These calculated values have been blurred a little, so none is exact

{"formula": "4H-SiC", "case": "extra, interstitial hydrogen atom beside a Cl_C substitution", "xc": "approximate HSE06", "charge transition level (+1/0) below the conduction band minimum [eV]": 0.65}
{"formula": "wurtzite AlN", "case": "Ca_Al-V_N complex", "xc": "approximate HSE06", "remark": "at or just beyond a band edge in HSE06", "distance of the -2/-3 level below the conduction band [eV]": -0.38}
{"formula": "α-quartz SiO2", "case": "Mg-on-Si substitution and N substituting for O side by side", "xc": "approximate HSE06", "remark": "Mg_Si–N_O(-3) may not be converged; Mg_Si–N_O can rearrange into a lower defect", "-2/-3 thermodynamic level below the CBM [eV]": 2.01}
{"formula": "monoclinic HfO2", "case": "N on O's site next to interstitial F", "xc": "approximate HSE06", "remark": "N_O–F_i(+4) can rearrange into a lower defect; the host may rearrange around N_O–F_i(+4); N_O–F_i(+3) can rearrange into a lower defect; the host may rearrange around N_O–F_i(+3); N_O–F_i can rearrange into a lower defect", "+4/+3 level below the conduction band minimum [eV]": 4.74}
{"formula": "β-Si3N4", "case": "C on Si's site next to Ti on Si's site", "xc": "approximate HSE06", "ε(-2/-3) measured down from the conduction band edge [eV]": 0.96}
{"formula": "α-Al2O3", "sg": "R-3c", "case": "nearest-neighbor pair of Zr in place of one Al atom and a Ti atom occupying an Al site", "xc": "approximate HSE06", "depth of the +1/0 level below the CBM [eV]": 3.05}
{"formula": "zinc-blende SiGe", "sg": "F-43m", "case": "P at a site normally held by Ge immediately neighbouring the V_Si defect, an ordered alloy", "xc": "approximate HSE06", "remark": "at or just beyond a band edge in HSE06", "-2/-3 transition level relative to the CBM (downward) [eV]": 0.34}
{"formula": "α-SnO", "sg": "P4/nmm", "case": "indium atom occupying a tin site next to a vacancy on the tin site", "xc": "approximate HSE06", "-1/-3 transition level relative to the CBM (downward) [eV]": 0.46}
{"formula": "zinc-blende ZnSe", "sg": "F-43m", "case": "complex of a vacancy on the Zn site and a vacant Zn site", "xc": "approximate HSE06", "remark": "v_Zn–v_Zn(0) can rearrange into a lower defect; the host may rearrange around v_Zn–v_Zn(0); v_Zn–v_Zn can rearrange into a lower defect", "CBM-referenced depth of ε(0/-2) [eV]": 1.9}
{"formula": "2H-WSe2", "case": "substitutional Mo on the W site and N occupying one Se site side by side", "xc": "approximate HSE06", "remark": "at or just beyond a band edge in HSE06", "transition level below conduction band (+1/0) [eV]": 1.29}
{"formula": "monoclinic ZrO2", "case": "Y-on-Zr substitution adjacent to one Sc atom in place of a host Zr atom", "xc": "approximate HSE06", "remark": "the host may rearrange around Sc_Zr–Y_Zr(0)", "ε(0/-2) measured down from the conduction band edge [eV]": 4.56}
{"formula": "bixbyite In2O3", "case": "one C atom in place of a host O atom as a nearest neighbour of substitutional Zr on the In site", "xc": "approximate HSE06", "remark": "C_O–Zr_In(+7) may not be converged; the host may rearrange around C_O–Zr_In(+5); C_O–Zr_In(+5) may not be converged", "E_C − ε(+7/+5) [eV]": 1.24}
{"formula": "rutile GeO2", "sg": "P42/mnm", "case": "N on O's site next to N on O's site", "xc": "approximate HSE06", "remark": "the host may rearrange around N_O–N_O(+4)", "E_C − ε(+4/+3) [eV]": 3.42}